Machine-learning estimates, not calculations

Formula; Symmetry; System; Functional; Complex binding energy for Fermi level in the middle of the gap (> 0 is attractive) [eV]
hafnium oxide; Pca2_1, No. 29; Te-for-O substitution adjacent to a La-for-Hf substitution; ML-predicted HSE06; 0.42